ML estimates for possibly hypothetical materials (not simulated directly)

ML-GGA-PBEsol run on NbCdAl2Sc9N6 in P3m1 finished: shear modulus = 87 GPa
ML-r²SCAN run on Sc6Rh2Al in C2/m finished: shear modulus = 35 GPa
ML-r²SCAN run on Co9Si2Ge2B2 in P-31m finished: shear modulus = 88 GPa
ML-r²SCAN run on ZnIn2SiN4 in I4/mmm finished: shear modulus = 101 GPa